Estimates, from a fitted model

# ML-estimated formation enthalpy per atom [eV per atom]; ML-estimated thermal conductivity [W/(m K)]; ML-estimated volume per atom [Å³]; ML-estimated melting point T_m [kelvin]
CeZn4 (Cmcm) is -0.32 17.8 19.27 1200
Si(AuF$_{6}$)F is -2.2 1.93 13.50 440
Mg$_{0.5}$Ca$_{0.5}$O is -3.2 14.2 11.57 2600
SrHgS$_{2}$ is -1.3 0.87 25.9 1200
RbRuO2 (P21/c) is -1.3 3.41 17.04 1300
La$_{1.88}$Al$_{0.12}$N$_{2.949}$ is -1.3 2.46 16.43 1700
PdCl$_{4}$ (Fdd2) is -0.40 2.98 24.2 380
Co$_{3}$B$_{4}$ is -0.26 29.9 7.77 1700
Ti$_{0.9}$V$_{0.1}$O$_{2}$ is -3.2 4.19 10.71 1900
Mo23N6 is -0.14 21.2 13.17 2000
BeSeO$_{4}$ is -1.5 10.7 12.44 910
Gd2SeS2 is -2.3 2.23 24.7 1900
Rb$_{2}$PdCl$_{4}$ is -1.6 1.15 32.1 750
Sr$_{2}$CoO$_{3}$ (Immm) is -2.5 2.98 14.83 1900
In5BiSe9 is -0.54 0.68 27.0 1100
Na3Y3Zr2N2F14 is -3.6 1.53 13.54 1300